# ML estimates (not simulated directly)

YSc2Cu8Ni5Ge2 in R3m; ML-DFT-r2SCAN; bulk resistivity at room temperature: 32.2 μΩ-cm
Sc6CrGa3Si3C in I-4m2; ML-DFT-PBEsol; bulk resistivity at room temperature: 98 μΩ-cm